Estimates from a network trained on simulations for known or invented materials

Formula & Symmetry & Case & Method & Remark & Result \\
\hline
NbGa3 on Ge(111) & - & - & ML-r2SCAN with HSE06 band edges & this method failed a lab check & Schottky barrier height for electrons 0.64 eV \\
Si-La-O-N glass (cation ratio Si:La = 80:20, N/(N+O) = 0.36) & - & - & ML-r²SCAN & a learned potential made the glass & formation energy -2.34 eV per atom \\
TiN(001) on Ca-ended CaSnO3(010) (orthorhombic perovskite structure) & - & - & ML-r2SCAN+rVV10 with HSE06 band edges & - & Schottky barrier height for electrons -0.17 eV \\
Sr₀.₄₉Si₀.₃₂Sc₀.₁₉Ox glass & - & - & ML-r²SCAN & a learned potential made the glass & estimated bandgap with tail states 4.11 eV \\
bilayer HfNI (group 59) & - & - & ML-r2SCAN+rVV10 & this method failed a lab check & work of separation W_sep 0.277 J/m² \\
Nb₂B₆IrOsW & #156 & - & ML-r²SCAN & - & elastic shear modulus 185 GPa \\
Y3RhO6 & Pa-3 & (111) surface, from the bulk band edges & ML-r²SCAN & - & E_vac − E_VBM 5.06 eV \\
AlGaSb (37.5% Al)/InAsSb (18.75% Sb) on GaSb(001) & - & - & ML-HSE06 + spin-orbit coupling & this method failed a lab check & ΔE_v (first layer relative to the second layer) 0.23 eV \\
TlGeF₃ & #11 & (001)-oriented surface, from the bulk band edges & ML-r2SCAN+U & - & E_vac − E_VBM 6.03 eV \\
GeSn (12.5% Sn)/SiGe (18.75% Ge) on Si(110) & - & - & ML-HSE06 + spin-orbit coupling & this method failed a lab check & ΔE_c (second layer relative to the first layer) 0.18 eV \\
terbium/aluminum phosphide (110) Schottky junction & - & - & ML-r²SCAN & - & energy per unit interface area -1.97 J/m² \\
InGaAs (93.75% In)/InAlAs (75% In) on InAs(001) & - & - & ML-HSE06 + spin-orbit coupling & this method failed a lab check & ΔE_c (second layer relative to the first layer) 0.33 eV \\
ScTaCo₄ & #216 & (111)-oriented surface & ML-RPBE & - & DFT (RPBE) adsorption energy for O* -1.93 eV \\
Ba₃ZnGeN₄ & #52 & (011)-oriented surface, from the bulk band edges & ML-r²SCAN & - & E_vac − E_VBM 2.23 eV \\
aluminum-germanium-selenium glass (10 at.% Al, 50 at.% Ge and 40 at.% Se) & - & - & ML-r2SCAN with HSE06's shift & a learned potential made the glass; this method failed a lab check & estimated optical band gap (Tauc) 0.79 eV \\
Co₆AlGe & #123 & (100)-oriented surface & ML-r²SCAN & - & surface formation energy 2.02 J/m² \\
LaYSi₃ & #63 & (150)-oriented surface & ML-GGA-PBEsol & - & workfunction 3.64 eV \\
La₄₀In₁₀Co₃Pt₂ & #12 & (201)-oriented surface & ML-r²SCAN & - & surface formation energy 0.81 J/m² \\
LiAt & #194 & - & ML-r2SCAN+rVV10 & - & hole effective mass m_p* 0.95 m₀ \\
WGe2 on 4H-SiC(0001) & - & - & ML-r2SCAN with HSE06 band edges & this method failed a lab check & Schottky barrier height for electrons 1.52 eV \\
SrMg2RhZn & P4/mmm & - & ML-r²SCAN & - & formation energy per atom -0.30 eV per atom \\
Pd₈InGa₂ & #12 & - & ML-r²SCAN & - & formation energy per atom -0.49 eV per atom \\
Si–Sb–Te glass (23 at.% Si, 7 at.% Sb and 70 at.% Te) & - & - & ML-r2SCAN with HSE06's shift & a learned potential made the glass; this method failed a lab check & estimated optical band gap (Tauc) 1.01 eV \\
CuZn₂MnInO₅ & #2 & - & ML-r2SCAN+U & - & CBM effective mass 0.36 m₀ \\
Li₃(O₂)F & #215 & - & ML-r²SCAN & - & bulk modulus 70 GPa \\
Ta2Be3Ge & P63/mmc & - & ML-r²SCAN & - & formation energy per atom -0.37 eV per atom \\
Zr & #194 & single scandium impurity atom & ML-r²SCAN & - & solution energy relative to the elemental solute -0.02 eV \\
Mg₂ZnO₃ & #44 & - & ML-r²SCAN & - & bulk modulus 132 GPa \\
SrIr₂Al₉ & #191 & (Al_Ir + Ir_Al) defect complex, charge: 0 & ML-r²SCAN & - & formation energy of a pair of neighbouring anti-site defects 3.02 eV \\
Fm-3m Au(110) on P21/c Ca3WO6(001) & - & - & ML-r2SCAN+rVV10 & this method failed a lab check & W_sep 1.09 J/m² \\
CsBH₄ & #137 & (110)-oriented surface, from the bulk band edges & ML-r²SCAN & - & E_vac − E_VBM 6.79 eV \\
LiB₁₂N₁₂(N₃) & #148 & - & ML-r2SCAN+rVV10 & - & formation energy per atom -1.18 eV per atom \\